Estimates, from a fitted model

For each compound: ML-estimated formation enthalpy [eV/atom]; ML-estimated Debye temperature [kelvins]; ML-estimated mean atomic volume [Å³]; ML-estimated bulk modulus K [GPa]
B₁₁TeCl₁₁ = -0.63 199 21.4 11
CuMnO3 (R-3) = -1.44 480 9.82 140
Be₄O₁₁Si₂Yb₂ = -3.33 625 9.86 160
FeBi₄NO₁₀ = -1.16 237 14.55 61
Rb4Nb6O17 = -2.77 380 15.32 90
PbO2F4Cl4 = -0.92 159 18.84 17
Pt₂S₂Se₄Sn = -0.44 210 21.6 44
Zr₃S₈Sn = -1.46 264 22.6 40
Li₂Ga₄Se₇ = -0.95 247 23.7 37
Ni₂SiH₂O₅ = -1.78 556 9.39 90
Mg2DyCl7 = -2.35 229 24.9 23
TeBr₄ = -0.39 113 35.4 10
Ba₃In₂F₁₂ = -3.54 285 15.23 52
ClF2KO2 (Pca21) = -1.08 206 17.04 13
MoGe = -0.20 483 15.20 200
Ti₀.₃₂Mn₀.₆₈N = -0.96 612 9.88 180
B₀.₀₂N₀.₉₈ = 0.21 109 19.09 3.2
Rb₂TiTl₃FeCl₁₁ = -1.58 150 28.8 18
Tm₅As₃ = -1.33 254 23.6 80
K₄Fe₃F₁₃ = -2.84 372 14.33 44
BaSn2Ru2 = -0.35 214 23.7 76
NbAl₁.₅Cu₀.₅ = -0.46 530 15.31 160
GeO = -1.41 380 15.04 40
NaC₁₀ = 0.02 665 10.07 100